{"formula": "Na4Cd2InCuSn2S10", "sg": "P-1", "xc": "ML-DD-r²SCANH with spin-orbit coupling", "predicted band gap [eV]": 2.47}
{"formula": "Er2MgSe4", "sg": "Fd-3m", "case": "Au-for-Se substitution, under the most favorable growth conditions for the defect", "xc": "ML-r²SCAN+rVV10 with HSE06 band edges", "remark": "further charges may be stable", "formation energy with Fermi level in mid gap [eV]": 1.89}
{"formula": "La2Pt7", "sg": "R-3m", "xc": "ML-DFT (r2SCAN)", "plasma frequency [eV]": 2.94}
{"formula": "Sr4Y2AlInSe10", "sg": "P-1", "case": "(-111) face, from the bulk band edges", "xc": "ML-r²SCAN+rVV10", "ionization energy [eV]": 5.52}
{"formula": "glassy Hf-Zr-Y-O (cation ratio Hf:Zr:Y = 66:27:7)", "xc": "ML-r²SCAN+rVV10", "remark": "a learned potential made the glass", "formation energy [eV/atom]": -3.73}
{"formula": "Bi", "sg": "R-3m", "case": "dilute Ta dopant", "xc": "ML-r²SCAN+rVV10", "heat of solution from its element [eV]": 3.18}
{"formula": "amorphous Si85Ba15 oxide", "xc": "ML-r²SCAN+rVV10", "remark": "a learned potential made the glass", "formation energy [eV/atom]": -3.04}
{"formula": "SrCuSi4O10", "sg": "P4/ncc", "case": "Sr and Cu on each other's sites, charge: 0", "xc": "ML-DFT (r2SCAN)", "energy to exchange two nearby atoms [eV]": 2.90}
{"formula": "Sr3Sn9Te8O4", "sg": "Pm", "xc": "ML-r²SCAN+rVV10", "predicted band gap [eV]": 0.43}
{"formula": "W3Al2As4", "sg": "C2", "case": "(001) surface", "xc": "ML-DFT (r2SCAN)", "work function [eV]": 4.61}
{"formula": "La2Te3", "sg": "Pnma", "case": "(100) face", "xc": "ML-DFT (r2SCAN)", "ionization energy [eV]": 5.35}
{"formula": "Na2Sb6Te10Se", "sg": "P-62m", "xc": "ML-r²SCAN+rVV10", "hole mass [m_e]": 0.40}